Surrogate-model predictions for known or invented materials (not simulated directly).

amorphous Y44Si41Sc15 oxynitride with 9% N was studied in an ML model of a learned potential, where its mass per unit volume equals 3.98 g/cm3.
Within ML-PBEsol + spin-orbit coupling, Y4Sb5Pd8Pt (Imm2) is found to have an intrinsic resistivity at 300 K of 86 μΩ·cm.
the interface of Al0.5In0.5P with GaP0.1875As0.8125, (001) orientation, at the in-plane lattice constant of GaAs was studied in ML-HSE06 + spin-orbit coupling (remark: this method failed a lab check), where its conduction band lineup (GaAs0.8125P0.1875 measured from In0.5Al0.5P) equals -0.03 eV.
Within ML-r2SCAN, the (112) surface of HfRuPd6 (P4/mmm) is found to have a work function of 4.84 eV.
Zn in an interstitial position in Y2SiO5 (C2/c) (growth conditions giving the lowest defect formation energy) was studied in ML-r²SCAN with HSE06 band edges (remark: further charges may be stable), where its defect formation enthalpy with the Fermi energy at midgap equals 1.83 eV.
Within an ML model of a dielectric-dependent hybrid + spin-orbit coupling, La0.5Bi0.5Al0.25Sc0.75O3/LaGa0.25Sc0.75O3 on KNbO3(001) (remark: this method failed a lab check) is found to have a valence band lineup (La0.5Bi0.5Al0.25Sc0.75O3 measured from LaGa0.25Sc0.75O3) of 0.80 eV.
Within ML-r²SCAN with HSE06 band edges, Ga on Ge's site in GeSi2O6 (C2/c) (remark: further charges may be stable) is found to have a trap level E_t − E_v (0/1-) of 2.40 eV.
Ni3SeTe (P63/mmc) was studied in ML-PBEsol, where its modulus of rigidity equals 41.9 GPa.